Surrogate-model predictions

According to ML-estimated HSE06, a missing O atom next to an extra, interstitial K atom in baddeleyite-type HfO2 (remark: shallow levels aren't counted) has a ε(0/-1) − E_V of 5.2 eV.